Estimates for ideal, clean interfaces

estimated r2SCAN+rVV10 gives cubic Cu3TaS4(110)/orthorhombic PtO2(100) an ideal work of separation of 1.73 J m-2.
estimated r2SCAN+rVV10 predicts that cubic TaIr3(100)/face-centered cubic Ni(100) has an ideal work of separation of 5.49 J m-2.
estimated r2SCAN+rVV10 predicts that tetragonal YPO4(100)/half-Heusler YNiSb(110) has an ideal work of separation of 1.57 J m-2.
estimated r2SCAN+rVV10 gives a Cr(110) coating on CuAl2-structured Ta2B(101) (remark: this method has passed no lab check, and failed one on pairs that react) an ideal work of separation of 4.33 J m-2.
estimated r2SCAN+rVV10 gives Fm-3m KF(100) on Ima2 Ba2In2O5(100) an ideal work of separation of 0.69 J m-2.
estimated r2SCAN+rVV10 gives α-Ga(001)/cubic GaP(111)A (remark: this method failed a lab check: work of separation) an ideal work of separation of 1.39 J m-2.
estimated r2SCAN+rVV10 gives A15 Nb3Au(100)/anti-Ruddlesden–Popper Ca4Bi2O(001) (remark: this method failed a lab check: work of separation) an ideal work of separation of 1.39 J m-2.
estimated r2SCAN+rVV10 gives tetragonal CrO2(100)/tetragonal BaAl2Te4(100) (remark: this method failed a lab check: work of separation) an ideal work of separation of 0.54 J m-2.
estimated r2SCAN+rVV10 gives cubic CsCl(100)/cubic CsF(100) an ideal work of separation of 0.28 J m-2.
estimated r2SCAN+rVV10 gives β-Mo2N(001)/rhombohedral NaRhO2(10-14) (remark: this method failed a lab check: work of separation) an ideal work of separation of 3.46 J m-2.
estimated r2SCAN+rVV10 predicts that cubic Nb3Sn(100)/tetragonal SrWO4(001) (remark: this method failed a lab check: work of separation) has an ideal work of separation of 1.73 J m-2.
estimated r2SCAN+rVV10 predicts that CsCl-type YbIn(111)/rhombohedral RbTmS2(10-14) (remark: this method failed a lab check: work of separation) has an ideal work of separation of 1.11 J m-2.
estimated r2SCAN+rVV10 gives tetragonal Y2BiO2(001)/hexagonal NbAu2(10-10) an ideal work of separation of 2.98 J m-2.
estimated r2SCAN+rVV10 gives B2 PrMg(110)/cubic TiN(100) an ideal work of separation of 1.65 J m-2.
estimated r2SCAN+rVV10 gives orthorhombic YF3(010)/rhombohedral NaScO2(10-14) an ideal work of separation of 0.53 J m-2.
estimated r2SCAN+rVV10 gives cubic SrTl(110)/tetragonal Ga2AsP(112) [zincblende (110)] (remark: this method failed a lab check: work of separation) an ideal work of separation of 1.34 J m-2.
estimated r2SCAN+rVV10 gives rhombohedral InSe(0001)/cubic Rb2SnCl6(110) an ideal work of separation of 0.16 J m-2.
estimated r2SCAN+rVV10 predicts that K(110) on LaOBr(001) (matlockite structure) (remark: this method failed a lab check: a work of adhesion's change between two substrates) has an ideal work of separation of 0.35 J m-2.
estimated r2SCAN+rVV10 predicts that orthorhombic TiSi(110)/cubic LaZn(100) has an ideal work of separation of 2.5 J m-2.
estimated r2SCAN+rVV10 predicts that Fm-3m Co(110) on Pm-3m TmAu(110) has an ideal work of separation of 3.51 J m-2.
estimated r2SCAN+rVV10 gives I4/mmm Ba2ZrO4(001) on Fm-3m Li3Sb(100) an ideal work of separation of 1.1 J m-2.
estimated r2SCAN+rVV10 predicts that CsCl-type LiTl(111)/hexagonal Sr(10-11) has an ideal work of separation of 1.45 J m-2.
estimated r2SCAN+rVV10 gives tetragonal Zr2Ni(110)/tetragonal TaMoN(001) an ideal work of separation of 2.84 J m-2.
estimated r2SCAN+rVV10 gives tetragonal LuVO4(100)/cubic GeTe(111) an ideal work of separation of 0.38 J m-2.